Q: What does ML-DFT-r2SCAN give for Co and Mg on each other's sites in orthorhombic La<sub>6</sub>MgCo<sub>2</sub> [Immm, #71] (charge: 0)?
A: The energy required to interchange two atoms on nearby lattice sites is 0.80 eV.

Q: What does ML-DFT-r2SCAN give for Ho and S on each other's sites in LaHo3S6 [P21/m] (charge: 0)?
A: The energy required to interchange two atoms on nearby lattice sites is 6.84 eV.